* InP/Al0.75In0.25Sb heterojunction (substrate: In0.375Al0.625As(001)): ML-HSE06 with spin–orbit coupling (remark: this method failed a lab check) barrier height for holes going from InP to In0.25Al0.75Sb -1.13 eV
* GaSb2Sm (C2221): ML-DFT-r2SCAN shear modulus 40.6 GPa
* ordered LaFeI0.875Cl0.125O6 (P-1): ML-DFT-r2SCAN conduction-band effective mass 7.2 m₀
* melt-quenched amorphous Si0.55Hf0.31Zr0.14O0.8N0.8: ML-DFT-r2SCAN (remark: a learned potential made the glass) static k value 13.7